Estimated by a model fitted to DFT

ML-predicted HSE06 predicts that the Na_Si-Zr_Si pair in β-Si3N4 (remark: shallow levels aren't counted) has a +1/0 thermodynamic level (from VBM) of 0.46 eV.